Neural-network predictions for possibly hypothetical materials (not calculations):

We ran ML-r2SCAN+rVV10 on a (021) slab of RuSn2 (Cmce, No. 64) and found that its work function is 4.48 eV.

When glassy lanthanum aluminum silicon oxide (Al/(La+Al+Si) = 0.32, Si/(La+Al+Si) = 0.28) is calculated with an ML model of a learned potential, the mass density is 4.32 g/cm^3.

We ran ML-r2SCAN+U on BaCo6O11 (Pba2, No. 32) (remark: without LO-TO splitting) and found that its highest phonon wavenumber at q = 0 (without LO–TO splitting) is 737 cm^-1.

When a H interstitial defect in HfSnO3 (P21/m, No. 11) is calculated with ML-hybrid DFT (HSE06) (remark: further charges may be stable), the (1+/0) donor level above the valence band is 2.01 eV.

When monolayer PbI2 on Nb(110) is calculated with ML-r2SCAN+rVV10, the work per unit area to rigidly separate the interface is 2.29 J/m2.

When MgRh2S4 (Fd-3m, No. 227) is calculated with ML-hybrid DFT (HSE06), the estimated band-gap energy is 2.05 eV.

When Hg0.5625Cd0.4375S0.625Se0.375/In0.5Al0.5As0.75Sb0.25 on InP(001) is calculated with ML-HSE06 + spin-orbit coupling (remark: this method failed a lab check), the valence band offset of Hg0.5625Cd0.4375S0.625Se0.375 with respect to In0.5Al0.5As0.75Sb0.25 is -0.72 eV.

When Sc2CuBi (I4/mmm) is calculated with ML-DFT (r2SCAN), the estimated band-gap energy is 0.00 eV.

We ran ML-DFT (r2SCAN) on K2O2 (Cmce) and found that its incompressibility is 35.6 GPa.

We ran ML-r2SCAN+rVV10 on amorphous As52Ge48 (remark: a learned potential made the glass) and found that its tensile modulus is 51.1 GPa.

We ran ML-r2SCAN+U on SrCaCrF7 (P2/c, No. 13) (at 300 K) and found that its κL (isotopically pure) is 1.22 W/m-K.

We ran ML-DFT (r2SCAN) on Ba6GdY(BO3)6 (R-3, No. 148) and found that its shear modulus μ is 37.2 GPa.

When glassy N-Ta-C-H (24 at.% Ta, 10 at.% C and 3 at.% H, balance N, 3.013 g/cm3) is calculated with ML-r2SCAN+rVV10 (remark: a learned potential made the glass), the energy of formation is -0.64 eV per atom.

When the junction between MgTe0.375Se0.625 and Mg0.5Zn0.5Te on a (001) InP substrate is calculated with ML-HSE06 + spin-orbit coupling (remark: this method failed a lab check), the conduction band offset of Zn0.5Mg0.5Te with respect to MgSe0.625Te0.375 is 0.26 eV.

When a film of tetragonal NdOBr(001) on cubic HfO2(110) is calculated with ML-r2SCAN+rVV10 with HSE06 band edges (remark: 4f levels left out), the valence band offset of NdOBr with respect to HfO2 is -1.73 eV.

When glassy barium tantalum silicon oxide (Ta/(Ba+Ta+Si) = 0.26, Si/(Ba+Ta+Si) = 0.16) is calculated with ML-r2SCAN with HSE06's shift (remark: a learned potential made the glass; this method failed a lab check), the estimated Tauc optical gap is 5.23 eV.